Surrogate-model predictions

We ran ML-estimated r²SCAN+rVV10 on P21/c MoO2(100) on Im-3m Fe(110) and found that its work of separation is 2.68 J/m².
When the tetragonal CuAu(001)/hexagonal titanium(0001) interface is calculated with ML-estimated r²SCAN+rVV10, the work of separation is 4.03 J/m².
We ran ML-estimated r²SCAN+rVV10 on F-43m CuCl(110) on I4/mcm RbN3(101) and found that its work of separation is 0.42 J/m².
When the hexagonal Ti₂GaC(0001)/tetragonal ditantalum silicide (101) interface is calculated with ML-estimated r²SCAN+rVV10, the work of separation is 4.1 J/m².
When the hexagonal tantalum diboride (0001)/α-W(111) interface is calculated with ML-estimated r²SCAN+rVV10, the work of separation is 5.26 J/m².
When the tetragonal niobium phosphide (001)/cubic ZrRh₃(111) interface is calculated with ML-estimated r²SCAN+rVV10, the work of separation is 4.68 J/m².
When the D8m pentavanadium trisilicide (100)/hexagonal ruthenium(10-11) interface is calculated with ML-estimated r²SCAN+rVV10, the work of separation is 5.58 J/m².
We ran ML-estimated r²SCAN+rVV10 on the tetragonal niobium arsenide (001)/B2 NdCd(100) interface and found that its work of separation is 3.08 J/m².
We ran ML-estimated r²SCAN+rVV10 on the silicon carbide (110) [F-43m]/cubic gallium nitride (110) interface and found that its work of separation is 5.53 J/m².
When the high-temperature barium metasilicate (001)/tetragonal bismuth oxytelluride (112) interface is calculated with ML-estimated r²SCAN+rVV10, the work of separation is 0.71 J/m².
We ran ML-estimated r²SCAN+rVV10 on the tetragonal barium titanate (100)/tetragonal manganese(II) fluoride (100) interface and found that its work of separation is 0.85 J/m².
We ran ML-estimated r²SCAN+rVV10 on the trigonal dititanium oxide (01-11)/orthorhombic niobium monoboride (010) interface and found that its work of separation is 3.42 J/m².
When the monoclinic zirconium tritelluride (001)/cubic magnesium stannide (110) interface is calculated with ML-estimated r²SCAN+rVV10 (remark: this method failed a lab check: work of separation), the work of separation is 0.55 J/m².
When the orthorhombic disilicon dinitride oxide (110)/cubic antiperovskite potassium auride oxide (110) interface is calculated with ML-estimated r²SCAN+rVV10, the work of separation is 1.29 J/m².
When Im-3m W(100) on P63/mmc La(0001) is calculated with ML-estimated r²SCAN+rVV10, the work of separation is 3.47 J/m².
When a gold(111)/barium fluoride (111) stack is calculated with ML-estimated r²SCAN+rVV10 (remark: this method failed a lab check: a work of adhesion's change between two substrates), the work of separation is 0.46 J/m².
When the cubic gallium nitride (110)/cubic sodium chloride (110) interface is calculated with ML-estimated r²SCAN+rVV10, the work of separation is 0.73 J/m².
When the silicon carbide (100) [F-43m]/tetragonal InGaSb₂(001) [zincblende (100)] interface is calculated with ML-estimated r²SCAN+rVV10, the work of separation is 2.56 J/m².
We ran ML-estimated r²SCAN+rVV10 on the cubic Cu₃Au(111)/monoclinic Co₂Al₉(001) interface and found that its work of separation is 2.9 J/m².
We ran ML-estimated r²SCAN+rVV10 on the cubic Sc₃InN(110)/orthorhombic perovskite sodium magnesium fluoride (001) interface (remark: this method failed a lab check: work of separation) and found that its work of separation is 0.97 J/m².
We ran ML-estimated r²SCAN+rVV10 on the tetragonal molybdenum disilicide (110)/cubic ScPt₃(110) interface and found that its work of separation is 4.63 J/m².
When the tetragonal iron platinum (101)/cubic TiW(100) [bcc (100)] interface is calculated with ML-estimated r²SCAN+rVV10, the work of separation is 4.36 J/m².
We ran ML-estimated r²SCAN+rVV10 on P4/mmm NbRu(111) on I4/mmm Pt2Si(112) and found that its work of separation is 4.12 J/m².
When a thallium(0001)/calcium stannate (001) stack is calculated with ML-estimated r²SCAN+rVV10 (remark: this method failed a lab check: a work of adhesion's change between two substrates), the work of separation is 0.77 J/m².